MgCs₂RbF₈ (space group P2/m) by ML-r2SCAN shifted to the HSE06 gap -> optical anisotropy Δn in the long-wavelength limit 0.3